Machine-learning estimates for materials that may not exist.

ML-DD-RSH-CAM predicts that an Al substitutional on Si in zircon-type hafnium(IV) silicate (remark: further charges may be stable) has a trap level E<sub>t</sub> − E<sub>v</sub> (0/-) of 1.85 eV.
ML-DD-RSH-CAM gives interstitial Ti in RaTiO3 (space group I4/m) (remark: further charges may be stable) a trap level E<sub>t</sub> − E<sub>v</sub> (0/-) of 5.62 eV.
ML-HSE predicts that a Mg vacancy in orthorhombic RbMgWN<sub>3</sub> (space group Cmcm) (remark: further charges may be stable) has a trap level E<sub>t</sub> − E<sub>v</sub> (0/-) of 0.65 eV.
ML-HSE gives a Si substitutional on Hf in rhombohedral ordered Hf<sub>0.75</sub>Zr<sub>0.25</sub>S<sub>2</sub> (space group R-3m) (remark: further charges may be stable) a trap level E<sub>t</sub> − E<sub>v</sub> (0/-) of 1.93 eV.
ML-r²SCAN with HSE06 band edges predicts that a native N interstitial in cubic trisilicon tetranitride (Si<sub>3</sub>N<sub>4</sub>) (space group Fd-3m) (remark: further charges may be stable) has a trap level E<sub>t</sub> − E<sub>v</sub> (0/-) of 2.77 eV.
ML-HSE predicts that a native F interstitial in rhombohedral iridium(III) fluoride (IrF<sub>3</sub>) (space group R-3c) (remark: further charges may be stable) has a trap level E<sub>t</sub> − E<sub>v</sub> (0/-) of 1.54 eV.
ML-HSE predicts that a C substitutional on Si in tetragonal iron thiosilicate (Fe<sub>2</sub>SiS<sub>4</sub>) (space group P-42m) (remark: further charges may be stable) has a trap level E<sub>t</sub> − E<sub>v</sub> (0/-) of 1.36 eV.
ML-r²SCAN+rVV10 with HSE06 band edges gives a W vacancy in hexagonal WGeSe<sub>4</sub> (space group P-6m2) (remark: further charges may be stable) a trap level E<sub>t</sub> − E<sub>v</sub> (0/-) of 0.59 eV.